# Surrogate-model predictions for real and hypothetical materials (not first-principles results)

When CDP in #148 is calculated with ML-r²SCAN shifted to the HSE06 gap, the νd is 83.
When C10H8CdN2O4Se in #113 is calculated with ML-r²SCAN+rVV10 shifted to the HSE06 gap, the νd is 15.
We ran ML-r²SCAN shifted to the HSE06 gap on As2NaO7Y in #14 and found that its νd is 53.
We ran ML-r²SCAN shifted to the HSE06 gap on Li14O14Pb3Tl2 in #71 and found that its νd is 14.
When KNaCdF4 in I4mm is calculated with ML-r²SCAN shifted to the HSE06 gap, the νd is 72.
We ran ML-r²SCAN+U shifted to the HSE06 gap on BaIn2CrF8 in P-1 and found that its νd is 28.
When Ba2LaCl7 in P21/c is calculated with ML-r²SCAN+rVV10 shifted to the HSE06 gap, the νd is 48.
When C9H9NNaO7PS in P-1 is calculated with ML-r²SCAN+rVV10 shifted to the HSE06 gap, the νd is 14.
When AsS4Sc in #14 is calculated with ML-r²SCAN+rVV10 shifted to the HSE06 gap, the νd is 10.
We ran ML-r²SCAN+rVV10 shifted to the HSE06 gap on CsI6NaU in #163 and found that its νd is 16.
We ran ML-r²SCAN+U shifted to the HSE06 gap on F6Fe2Ra in #162 and found that its νd is 68.
We ran ML-r²SCAN shifted to the HSE06 gap on BaBF5 in P-1 and found that its νd is 116.